Within ML-HSE06 + spin-orbit coupling, In0.5Ga0.5As0.5625P0.4375/In0.375Al0.625As0.6875Sb0.3125 on Ge(110) (remark: this method failed a lab check) is found to have a hole barrier from the first layer into the second of -0.44 eV.
the junction between CdMgSe (Cd fraction 0.3125) and Zn0.25Mg0.75Se0.75Te0.25 on In0.25Ga0.75As(001) was studied in ML-HSE06 + spin-orbit coupling (remark: this method failed a lab check), where its hole barrier from the first layer into the second equals -0.50 eV.
Ge0.875Sn0.125/Al0.1875Ga0.8125As on GaAs(110) was studied in ML-HSE06 + spin-orbit coupling (remark: this method failed a lab check), where its hole barrier from the first layer into the second equals 0.97 eV.
the junction between InGaAs (In fraction 0.8125) and In0.875Al0.125As0.1875P0.8125 on AlAs0.25Sb0.75(110) was studied in ML-HSE06 + spin-orbit coupling (remark: this method failed a lab check), where its hole barrier from the first layer into the second equals 0.29 eV.
Within ML-HSE06 + spin-orbit coupling, the junction between Al0.875Ga0.125As0.9375P0.0625 and Ge on Ge(110) (remark: this method failed a lab check) is found to have a hole barrier from the first layer into the second of -1.21 eV.
the junction between AlAsSb (Sb fraction 0.5625) and AlGaSb (Al fraction 0.1875) on InP(001) was studied in ML-HSE06 + spin-orbit coupling (remark: this method failed a lab check), where its hole barrier from the first layer into the second equals -0.79 eV.
Within ML-HSE06 + spin-orbit coupling, the junction between SiGe (Ge fraction 0.65625) and In0.1875Al0.625Ga0.1875P on Si(001) (remark: this method failed a lab check) is found to have a hole barrier from the first layer into the second of 1.13 eV.
the junction between InAsP (P fraction 0.4375) and GaAs on InP(001) was studied in ML-HSE06 + spin-orbit coupling (remark: this method failed a lab check), where its hole barrier from the first layer into the second equals -0.24 eV.
Hg0.25Zn0.75Se0.625Te0.375/InP on InP(110) was studied in ML-HSE06 + spin-orbit coupling (remark: this method failed a lab check), where its hole barrier from the first layer into the second equals 0.21 eV.
Within ML-HSE06 + spin-orbit coupling, Si0.9375Ge0.0625/AlAs0.9375Sb0.0625 on GaAs(110) (remark: this method failed a lab check) is found to have a hole barrier from the first layer into the second of 0.37 eV.
Within ML-HSE06 + spin-orbit coupling, the junction between In0.1875Al0.25Ga0.5625As and In0.6875Ga0.3125As0.4375P0.5625 on GaAs(001) (remark: this method failed a lab check) is found to have a hole barrier from the first layer into the second of 0.03 eV.
the junction between AlAsSb (Sb fraction 0.5) and In0.9375Ga0.0625As0.1875P0.8125 on InP(001) was studied in ML-HSE06 + spin-orbit coupling (remark: this method failed a lab check), where its hole barrier from the first layer into the second equals 0.31 eV.
the junction between InAsP (P fraction 0.5) and AlAs on AlP(001) was studied in ML-HSE06 + spin-orbit coupling (remark: this method failed a lab check), where its hole barrier from the first layer into the second equals 0.64 eV.
Within ML-HSE06 + spin-orbit coupling, the junction between In0.1875Al0.25Ga0.5625As and Al0.25Ga0.75P0.5Sb0.5 on Zn0.625Cd0.375Se(001) (remark: this method failed a lab check) is found to have a hole barrier from the first layer into the second of -0.27 eV.
the junction between GaAsP (P fraction 0.25) and Ge on AlAs(001) was studied in ML-HSE06 + spin-orbit coupling (remark: this method failed a lab check), where its hole barrier from the first layer into the second equals -0.63 eV.
Within ML-HSE06 + spin-orbit coupling, the junction between InGaAs (In fraction 0.9375) and AlP on GaP0.5Sb0.5(001) (remark: this method failed a lab check) is found to have a hole barrier from the first layer into the second of 0.96 eV.